Surrogate-model predictions

At the ML-estimated HSE06 level, Ag at a site normally held by La as a nearest neighbour of Mn at a site normally held by La in A-La2O3 shows a stabilization energy of the pair in Ag_La(-2) + Mn_La(-1) → Ag_La–Mn_La(-3) of 0 eV.

At the ML-predicted HSE06 level, the F_O-Cr_i pair in monoclinic HfO2 shows a binding energy (positive if they attract) (between neutral defects) of 1.18 eV.

At the estimated HSE06 level, the Hf_Ga-H_i complex in wurtzite GaN shows a binding energy at E_F = the conduction band's bottom of 1.19 eV.

At the ML-HSE06 level, the first-neighbour pair formed by Mn substituting for Si and one C atom in an interstitial position in ZrSiO4 (space group I41/amd) shows a binding energy associated with Mn_Si(-1) + C_i(+1) → Mn_Si–C_i(0) of 1.85 eV.

At the ML-predicted HSE06 level, the 1NN complex of substitutional La on the Hf site with Fe on the Hf sublattice in hafnon, HfSiO4 shows a binding energy of the pair in charge state -2 of -0.13 eV.

According to ML-predicted HSE06, nitrogen on the selenium site paired with substitutional oxygen on the selenium sublattice in zinc-blende ZnSe has a binding energy at E_F = the conduction band's bottom of 0.1 eV.

According to estimated HSE06, a nearest-neighbor pair of interstitial carbon and a Fe_B substitution in bulk hexagonal BN has a pair binding energy at total charge +1 of 1.77 eV.

At the surrogate HSE06 level, P on Sn's site next to a vacancy of Sn in cassiterite (SnO2) shows a binding energy (positive if they attract) (P_Sn(+1) + v_Sn(0) → P_Sn–v_Sn(+1)) of 1.27 eV.

According to surrogate HSE06, Al on the Ge site paired with interstitial Fe in diamond-cubic Ge (space group Fd-3m) has a binding energy at E_F = the conduction band's bottom of 0.28 eV.

According to ML-predicted HSE06, a complex of In on the Ti site and substitutional In on the Ti sublattice in antiferrodistortive SrTiO3 has a binding energy when E_F lies at the host's own trapped hole's level of 0.01 eV.

According to surrogate HSE06, the nearest-neighbour pair of Cu at an interstitial site and the Cl_i defect in CaF2 (space group Fm-3m) has a stabilization energy of the pair in Cl_i(-1) + Cu_i(-1) → Cl_i–Cu_i(-2) of 0.06 eV.

According to ML-predicted HSE06, fluorine in place of one arsenic atom next to antimony replacing a gallium atom in CuAu-I ordered InGaAs2 (space group P-4m2) (an ordered alloy) has a neutral-state association energy of 1.27 eV.

At the ML-predicted HSE06 level, Cl on C's site next to Cl on Si's site in 4H-SiC shows a binding energy for Cl_C(+2) + Cl_Si(0) → Cl_C–Cl_Si(+2) of 3.09 eV.

According to surrogate HSE06, Ag on Ti's site next to La on Ti's site in rutile TiO2 has a binding energy of the -1 complex of 0.4 eV.

According to surrogate HSE06, a complex of Te on the N sublattice and As on the N sublattice at nearest-neighbour separation in wurtzite AlN (space group P63mc) has a binding energy of the pair in charge state +3 of 0.15 eV.

At the ML-HSE06 level, a nearest-neighbor pair of Y at a Ge site and Ca at a Ge site in alpha-quartz GeO2 shows a binding energy (positive if they attract) (Ca_Ge(0) + Y_Ge(0) → Ca_Ge–Y_Ge(0)) of 1.94 eV.

At the ML-predicted HSE06 level, the nearest-neighbour configuration of substitutional Ga on the O site and Ag at a site normally held by Zn in wurtzite ZnO shows a pair binding energy at total charge +4 of 1.96 eV.

According to ML-estimated HSE06, O in place of one Si atom next to interstitial Mn in silicon has a neutral binding energy of 2.15 eV.

According to estimated HSE06, interstitial Na beside Sb replacing a Si atom in zinc-blende SiGe (space group F-43m) (an ordered alloy) has a pair binding energy (Sb_Si(+1) + Na_i(+1) + 2 e⁻ → Sb_Si–Na_i(0)) of 0.1 eV.

At the ML-predicted HSE06 level, Mg at a site normally held by La paired with Be on the Al sublattice at nearest-neighbour distance in rhombohedral LaAlO3 (space group R-3c) shows a pair binding energy at total charge +1 of 0.76 eV.

According to ML-predicted HSE06, Ca on Al's site next to interstitial H in θ-Al2O3 (space group C2/m) has a binding energy of the pair in charge state +1 of 0.57 eV.

According to ML-estimated HSE06, a nearest-neighbor pair of a K interstitial and a vacant C site in cubic diamond (C) has a defect-pair binding energy for v_C(0) + K_i(+1) → v_C–K_i(+1) of 3.37 eV.

According to surrogate HSE06, Ge on In's site next to Na on In's site in bixbyite In2O3 (space group Ia-3) has a binding energy with the Fermi level at the host's own trapped hole's level of 0.31 eV.

According to estimated HSE06, Ca substituting for Zr with Ba occupying one Zr site as its nearest neighbour in monoclinic ZrO2 (space group P21/c) has a binding energy (Fermi level at mid-gap) of -0.45 eV.

According to ML-predicted HSE06, Te in place of one O atom paired with a Li interstitial in β-Ga2O3 has a binding energy (positive if they attract) (between neutral defects) of 0.2 eV.

At the surrogate HSE06 level, an O atom at an interstitial site beside Ta replacing a Si atom in beta-Si3N4 shows a binding energy (attraction positive) for Ta_Si(0) + O_i(-2) → Ta_Si–O_i(-2) of 1.08 eV.

At the surrogate HSE06 level, the Te_S-C_i pair in 2H-MoS2 (space group P63/mmc) shows a binding energy associated with Te_S(0) + C_i(+1) → Te_S–C_i(+1) of 0.14 eV.

According to ML-estimated HSE06, the nearest-neighbour configuration of Se on the Te sublattice and F on the Te sublattice in zinc-blende CdTe has a binding energy (positive if they attract) (Fermi level at the conduction band's bottom) of 0.16 eV.

At the surrogate HSE06 level, a single Zn atom replacing Zr as a nearest neighbour of a single Ta atom replacing Hf in Hf0.5Zr0.5O2 in hafnia's polar orthorhombic form, with Hf and Zr in alternate (001) planes shows a pair binding energy at total charge 0 of 0.41 eV.

At the ML-HSE06 level, Sr substituting for Ga with substitutional Ga on the Sb site as its nearest neighbour in zinc-blende GaSb (space group F-43m) shows a binding energy of the -1 complex of 0.55 eV.

At the estimated HSE06 level, Y occupying one Ga site paired with one Cu atom in place of a host Ga atom at nearest-neighbour distance in zinc-blende GaAs (space group F-43m) shows a binding energy of the 0 complex of 0.14 eV.

According to ML-estimated HSE06, a single Si atom replacing In next to the Cl-on-P substitution in zinc-blende InP has a charge-neutral pair binding energy of 0.33 eV.